Estimated by a model fitted to DFT

Compound, Functional, Work of separation [J m⁻²]
ZrIr3 (110) [Pm-3m] covered by ThIr5 (10-10) [P6/mmm], ML-r2SCAN+rVV10, 4.42
PdHg (111) [P4/mmm] covered by Y2C (0001) [R-3m], ML-r2SCAN+rVV10, 2.96
Cu3Au (110) [Pm-3m] covered by YB12 (110) [Fm-3m], ML-r2SCAN+rVV10, 3.22
CeO2 (110) [Fm-3m] covered by CaSnO3 (010) [Pnma], ML-r2SCAN+rVV10, 1.58